These calculated values have been blurred a little, so none is exact.

In the case of Si0.875Sn0.125/Si0.59375Ge0.40625 on Si0.875Sn0.125(001), the ΔE$_{c}$ (Si$_{0.59375}$Ge$_{0.40625}$ relative to Si$_{0.875}$Sn$_{0.125}$) from approximate HSE06+SOC is -0.13 eV.
As for an Al$_{0.0625}$Ga$_{0.9375}$As$_{0.4375}$P$_{0.5625}$/GaAs heterostructure on GaAs(001), the ΔE$_{c}$ (GaAs relative to Al$_{0.0625}$Ga$_{0.9375}$As$_{0.4375}$P$_{0.5625}$) with approximate HSE06+SOC comes out at about -0.27 eV.
Approximate HSE06+SOC | an InAlP (In fraction 0.6875)/AlGaAs (Al fraction 0.4375) heterostructure on GaP$_{0.5625}$Sb$_{0.4375}$(001) | ΔE$_{c}$ (Al$_{0.4375}$Ga$_{0.5625}$As relative to In$_{0.6875}$Al$_{0.3125}$P) | about -0.2 eV
Approximate HSE06+SOC ΔE$_{c}$ (In$_{0.3125}$Ga$_{0.6875}$As$_{0.9375}$P$_{0.0625}$ relative to Al$_{0.625}$Ga$_{0.375}$P$_{0.625}$Sb$_{0.375}$) for an Al$_{0.625}$Ga$_{0.375}$P$_{0.625}$Sb$_{0.375}$/In$_{0.3125}$Ga$_{0.6875}$As$_{0.9375}$P$_{0.0625}$ heterostructure on GaAs(110): -0.22 eV.
Evaluating the ΔE$_{c}$ (In$_{0.0625}$Ga$_{0.9375}$P relative to In$_{0.125}$Al$_{0.375}$Ga$_{0.5}$P) for an In$_{0.125}$Al$_{0.375}$Ga$_{0.5}$P/InGaP (In fraction 0.0625) heterostructure on AlAs$_{0.3125}$P$_{0.6875}$(001) with approximate HSE06+SOC gives 0.1 eV.
In approximate HSE06+SOC, the ΔE$_{c}$ (In$_{0.4375}$Al$_{0.5625}$As$_{0.125}$Sb$_{0.875}$ relative to GaSb) associated with a GaSb/In$_{0.4375}$Al$_{0.5625}$As$_{0.125}$Sb$_{0.875}$ heterostructure on GaSb(001) is about 0.19 eV.
In this work, the ΔE$_{c}$ (Cd$_{0.0625}$Mg$_{0.9375}$Te relative to Zn$_{0.1875}$Cd$_{0.8125}$Te) for Zn0.1875Cd0.8125Te/Cd0.0625Mg0.9375Te on MgTe(001) at the approximate HSE06+SOC level is about 0.80 eV.
With the approximate HSE06+SOC functional, the ΔE$_{c}$ (Hg$_{0.0625}$Zn$_{0.9375}$Se relative to MgS) for a MgS/HgZnSe (Hg fraction 0.0625) heterostructure on GaAs(001) works out to -0.68 eV.
The entry for a CdMgS (Cd fraction 0.6875)/GeSn (Sn fraction 0.09375) heterostructure on Ge$_{0.90625}$Sn$_{0.09375}$(110) (remark: this method failed a lab check: barrier for electrons) records the approximate HSE06+SOC ΔE$_{c}$ (Ge$_{0.90625}$Sn$_{0.09375}$ relative to Cd$_{0.6875}$Mg$_{0.3125}$S) as about -0.08 eV.
In the approximate dielectric-dependent hybrid+SOC description of a LaAl$_{0.25}$Sc$_{0.75}$O$_{3}$/CaSnO$_{3}$ heterostructure on SrTiO$_{3}$(001) (remark: this method failed a lab check: barrier for electrons), the ΔE$_{c}$ (CaSnO$_{3}$ relative to LaAl$_{0.25}$Sc$_{0.75}$O$_{3}$) is -1.90 eV.
Our approximate HSE06+SOC estimate of the ΔE$_{c}$ (InP relative to In$_{0.9375}$Ga$_{0.0625}$As$_{0.1875}$P$_{0.8125}$) for an In$_{0.9375}$Ga$_{0.0625}$As$_{0.1875}$P$_{0.8125}$/InP heterostructure on InP(001) is 0.15 eV.
Note that the approximate HSE06+SOC ΔE$_{c}$ (GaP relative to Al$_{0.6875}$Ga$_{0.3125}$P) for Al0.6875Ga0.3125P/GaP on GaP(001) is 0.4 eV.
With exchange and correlation described by approximate HSE06+SOC, the ΔE$_{c}$ (Si$_{0.1875}$Ge$_{0.8125}$ relative to Si$_{0.375}$Ge$_{0.625}$) for a SiGe (Ge fraction 0.625)/SiGe (Ge fraction 0.8125) heterostructure on Si$_{0.75}$Ge$_{0.25}$(001) is -0.15 eV.
With approximate HSE06+SOC, the ΔE$_{c}$ (In$_{0.9375}$Al$_{0.0625}$As$_{0.9375}$P$_{0.0625}$ relative to In$_{0.9375}$Al$_{0.0625}$As$_{0.5625}$P$_{0.4375}$) for an In$_{0.9375}$Al$_{0.0625}$As$_{0.5625}$P$_{0.4375}$/In$_{0.9375}$Al$_{0.0625}$As$_{0.9375}$P$_{0.0625}$ heterostructure on GaSb(001) is about -0.3 eV.
The value we adopt for the approximate HSE06+SOC ΔE$_{c}$ (Al$_{0.25}$Ga$_{0.75}$Sb relative to InAs$_{0.9375}$Sb$_{0.0625}$) of InAs0.9375Sb0.0625/Al0.25Ga0.75Sb on GaSb(001) is about 1.17 eV.
This section concerns a PbSnO$_{3}$/La$_{0.5}$Bi$_{0.5}$ScO$_{3}$ heterostructure on La$_{0.5}$Bi$_{0.5}$ScO$_{3}$(001) (remark: this method failed a lab check: barrier for electrons), whose ΔE$_{c}$ (La$_{0.5}$Bi$_{0.5}$ScO$_{3}$ relative to PbSnO$_{3}$) in approximate dielectric-dependent hybrid+SOC is 0.63 eV.
Note that the approximate HSE06+SOC ΔE$_{c}$ (Si$_{0.90625}$Sn$_{0.09375}$ relative to Si$_{0.5625}$Ge$_{0.4375}$) for a SiGe (Ge fraction 0.4375)/SiSn (Sn fraction 0.09375) heterostructure on Si$_{0.75}$Ge$_{0.25}$(110) is 0.04 eV.
In the approximate dielectric-dependent hybrid+SOC description of a KTaO$_{3}$/BiSc$_{0.5}$Lu$_{0.5}$O$_{3}$ heterostructure on KTaO$_{3}$(001) (remark: this method failed a lab check: barrier for electrons), the ΔE$_{c}$ (BiSc$_{0.5}$Lu$_{0.5}$O$_{3}$ relative to KTaO$_{3}$) is 0.9 eV.
